## MgxZn1−xO (x = 0.25)/MgxZn1−xO (x = 0.375) heterostructure on a (0001) GaN substrate
ML-HSE06 + SOC results
remark: this method failed a lab check
electron barrier from the first layer into the second: 0.2 eV

## NaSnSi2As3 (P21)
ML-hybrid DFT (HSE06) results
predicted band gap: 1.6 eV

## RbGa3S5 (P21/c)
ML-DD-r2SCANH with spin-orbit coupling results
predicted band gap: 4.7 eV

## Al3S3N (P63cm)
ML-DFT (r2SCAN) results
hole mass: 1.8 m_e